{"compound": "KMgBO3", "space_group": "C2/c, #15", "method": "ML-r2SCAN0", "static relative permittivity": 6.32}
{"compound": "Tl2InAcSe4", "space_group": "I-4, #82", "method": "ML-r²SCAN", "static relative permittivity": 22.8}
{"compound": "Lu2HfUCu3O11", "space_group": "P21/c", "method": "ML-r2SCAN+U and HSE06", "static relative permittivity": 17.1}
{"compound": "Gd3BiO4I4", "space_group": "Amm2", "method": "ML-r2SCAN+U, with HSE06's ε∞", "static relative permittivity": 15.7}
{"compound": "Bi2Te2S", "space_group": "R-3m, #166", "method": "ML-r2SCAN and r2SCAN+rVV10", "static relative permittivity": 61.5}
{"compound": "Sr2LiO2F", "space_group": "R-3m, #166", "method": "ML-r²SCAN", "static relative permittivity": 11.9}
{"compound": "Sr4Li2BeN2ClF5", "space_group": "Pmmn, #59", "method": "ML-HSE06", "static relative permittivity": 11.9}
{"compound": "Na2SrSiAg2S6", "space_group": "P-1", "method": "ML-r2SCAN, with PBEsol+U's ε∞", "static relative permittivity": 12.8}